None of the values below was calculated or measured; each is a machine-learned estimate of what the named method would yield. Some random noise has been added.

The short answer is that the ML-estimated r2SCAN interfacial work of separation (both surfaces relaxed, impurity retained by the one that binds it more strongly) for a film of Cr(110) on sinoite-type Si2N2O(110) with Cl at 13.2 atoms per nm² at the interface (remark: not checked against measurements) is 0.1 J/m2.
Within the ML-estimated r2SCAN approximation, the energy of segregation (dopant at the optimal interface site minus dopant in the semiconductor) for Pb on Si(001) with a single Co interstitial at the interface (remark: an idealized interface) takes the value -0.89 eV.
Q: What is the ML-estimated r2SCAN work of adhesion (energy per area to part the interface into relaxed surfaces, leaving the impurity where the energy is lower) for Al(001) deposited over F at a coverage of 0.58 ML on orthorhombic perovskite-type LaScO3(100) (remark: not checked against measurements)? A: about 1.7 J/m2.
We consider an interface between Sc and Ge(110) containing the Te-on-Ge substitution (remark: an idealized interface), for which the ML-estimated r2SCAN bulk-to-interface transfer energy (dopant energy at the best interface site minus that in the semiconductor) is -2.82 eV.
In this work, the dopant segregation energy for a single N interstitial sitting between the YNi film and the Si(001) surface (remark: an idealized interface) at the ML-estimated r2SCAN level is -1.99 eV.
The entry for Nb(110) bonded to Ti2N(111) (anti-rutile structure) with H at a dose of 1.0e15 cm^-2 in between (remark: not checked against measurements) records the ML-estimated r2SCAN relaxed work of separation as 2.8 J/m2.
Checked the ML-estimated r2SCAN dopant segregation energy for substitutional Si on the Ge site where V3Ge meets Ge(110) (remark: an idealized interface) and got -0.6 eV.
ML-estimated r2SCAN | ZrO2-ended cubic perovskite-type BaZrO3(001) covered first with an amount of Cl equivalent to 0.56 ML and then with Ta(110) (remark: not checked against measurements) | work of adhesion (energy per area to part the interface into relaxed surfaces, leaving the impurity where the energy is lower) | 0.1 J/m2
The ML-estimated HSE06 functional places the pair binding energy (neutral charge states, negative if unbound) for the V_Mo defect and As at a site normally held by Te side by side in monolayer MoTe2 at 0.52 eV.
According to ML-estimated HSE06, the defect-defect binding energy for the Mg_W substitutional defect directly beside C on the Se sublattice in monolayer WSe2 (remark: all defects neutral) equals 1.14 eV.
According to ML-estimated r2SCAN+rVV10, the work of adhesion (energy per area to part the interface into relaxed surfaces, leaving the impurity where the energy is lower) for Ga2O3(010) (β-gallia structure) coated with Ni(001), with N at an areal density of 6.5 nm^-2 at the boundary (remark: this method failed a lab check: a work of adhesion's change between two substrates) equals about 1.4 J/m².
System: Ge (Fd-3m) containing Cu on a host lattice site and the H_i defect as nearest neighbours; functional: ML-estimated HSE06; pair dissociation energy (energy needed to split the neutral pair into isolated neutral defects): about 1.2 eV.
Within the ML-estimated r2SCAN approximation, the work of separation (relaxed, with the impurity staying on whichever surface gives the lower energy) for a layer of Cr(110) on a substrate of TiB(101) (FeB structure) with 0.42 ML of C sandwiched between them (remark: not checked against measurements) takes the value 4.20 J/m2.
ML-estimated r2SCAN puts the best-site segregation energy (interface minus semiconductor interior) for an interface between CaGe and Ge(110) containing In substituting for Ge (remark: an idealized interface) at about 0.05 eV.
